Machine-learning estimates for real and hypothetical materials (not calculations).

| formula | symmetry | method | result |
|---|---|---|---|
| MnInTiS3 | Cmcm | ML-r2SCAN | ωp 1.96 eV |
| Ca2RhS4 | Imma, No. 74 | ML-r2SCAN+rVV10, from the Fermi surface | directionally averaged Drude plasma energy 1.62 eV |
| Sr9Ga3Te3Pt2 | I-42m, No. 121 | ML-r2SCAN+rVV10 | ωp 1.41 eV |
| ordered Hf0.5Zr1.5Ni | P31m, No. 157 | ML-r2SCAN | ωp 2.42 eV |
| CaIn7Cu2SnGe4 | P-6m2 | ML-r2SCAN | ωp 4.38 eV |
| Eu3B2 | P4/mbm, No. 127 | ML-r2SCAN | ωp 1.75 eV |
| LuIr | Fd-3m, No. 227 | ML-r2SCAN | ωp 4.42 eV |
| Ba5MnGa2 | Pbam | ML-r2SCAN | ωp 1.40 eV |
| URhB4 | Pbam, No. 55 | ML-r2SCAN | ωp 1.96 eV |
| La3ScGa8Ni3Pd | P-62m, No. 189 | ML-r2SCAN | ωp 3.29 eV |
| La2Hf3Fe12As2P8 | Cm | ML-r2SCAN | ωp 1.20 eV |
| SrY4Ga2 | R-3m, No. 166 | ML-r2SCAN | ωp 1.89 eV |
| Mg3Rh4In2 | P-3m1, No. 164 | ML-r2SCAN | ωp 4.31 eV |
| Y8Sn2RuRh | R3m, No. 160 | ML-r2SCAN | ωp 1.61 eV |
| La3Ti2Cr4Rh3 | Pc, No. 7 | ML-r2SCAN | ωp 1.66 eV |
| Pd3AgGa2 | P4/mmm, No. 123 | ML-r2SCAN | ωp 6.62 eV |
| DySb3 | Pmm2, No. 25 | ML-r2SCAN+rVV10 | ωp 1.95 eV |
| ordered Hf0.5Ti0.5V | Fm-3m, No. 225 | ML-r2SCAN | ωp 3.54 eV |
| Be2GaC | P6_3/mmc, No. 194 | ML-r2SCAN | ωp 6.22 eV |
| TlNiPuS3 | Cmcm | ML-r2SCAN | ωp 1.09 eV |
| Y6CuZn5 | Immm, No. 71 | ML-r2SCAN | ωp 3.53 eV |
| YGa2Si | I4 | ML-r2SCAN | ωp 4.54 eV |
| Pt8Pb | P-31m, No. 162 | ML-r2SCAN | ωp 4.41 eV |
| Ba3In8Sn3 | Immm, No. 71 | ML-r2SCAN | ωp 3.56 eV |